# Learned estimates of DFT results for materials that may not exist

Y3GaSb (P-1, No. 2) / ML-DFT (r2SCAN) / shear modulus 36 GPa
Sr3IrSn3Ge2 (P-62m, No. 189) / ML-DFT (r2SCAN) / shear modulus 38 GPa
CsK2Sc9Te12 (I4, No. 79) / ML-r2SCAN+rVV10 / shear modulus 25 GPa
Rb3Pu7Sc2O16 (P4/mmm) / ML-DFT (r2SCAN) / shear modulus 50 GPa
AgBeInS3 (Pm, No. 6) / ML-r2SCAN+rVV10 / shear modulus 25 GPa
Nb6CdNi (Pmm2, No. 25) / ML-DFT (r2SCAN) / shear modulus 56 GPa
Cs2UAs2S6 (C2/m) / ML-r2SCAN+rVV10 / shear modulus 12 GPa
Au2Ge2Se3 (I213) / ML-r2SCAN+rVV10 / shear modulus 7 GPa